ML estimates (not first-principles results):

Compound & Symmetry & Functional & Energy separation to the next valence band of the same spin [eV] \\
\hline
Ba₂O₆PtPu & C2/c & ML-DFT-r2SCAN & 0.036 \\
Cu2Ta4O11 & P1 & ML-r2SCAN+U & 0.055 \\
Cl₂CuH₂₄N₄O₁₈Sr₂Te₁₂ & P-1 & ML-r2SCAN+rVV10 & 0.296 \\
Cl₅K₂Ni & P4/mmm & ML-r2SCAN+U & 0.132 \\
AlMnO₁₂P₃Ti & R3c & ML-r2SCAN+U & 0.002 \\
Br₃ClEu₂ & P-3m1 & ML-DFT-r2SCAN & 0.003 \\
CoCr₂O₆Ti & P1 & ML-r2SCAN+U & 0.115 \\
CuInS₃Sc & Cmcm & ML-DFT-r2SCAN & 0.106 \\
Co₂MnO₃ & Cc & ML-r2SCAN+U & 0.016 \\
CuF₉Pd₃ & C222₁ & ML-DFT-r2SCAN & 0.016 \\
Ba₂Ca₂F₁₈Mn₃ & P2₁/c & ML-r2SCAN+U & 0.000 \\
C₂₄H₁₆HgMn₂N₄Al₆Sb₂ & P-1 & ML-r2SCAN+rVV10 & 0.095 \\
CuGd₁₀O₁₉Pd₂Sr & P2₁2₁2 & ML-DFT-r2SCAN & 0.019 \\
Cl₆CrY & C2 & ML-r2SCAN+U+rVV10 & 0.061 \\
CeO₂ScTe & P4mm & ML-DFT-r2SCAN & 1.507 \\
BiMn₂O₆Sc & R3 & ML-r2SCAN+U & 0.322 \\
As₂CrO₇Rb & P2 & ML-r2SCAN+U & 0.009 \\
Br₄Fe₈NbO₁₆P₃ & Cm & ML-r2SCAN+U & 0.079 \\
GaNbV2O8 & Cmmm & ML-DFT-r2SCAN & 0.166 \\
Cr₄Ga₂S₉ & Aem2 & ML-DFT-r2SCAN & 0.018 \\
BaMoF5 & P212121 & ML-r2SCAN+U & 0.002 \\
Ca₂NpS₆Tl₃ & C2/m & ML-r2SCAN+rVV10 & 0.232 \\
Na2LiFeF6 & Fm-3m & ML-r2SCAN+U & 0.023 \\
Ba₃Co₃Ho₆Nb₃O₂₃V & Pna2₁ & ML-r2SCAN+U & 0.004 \\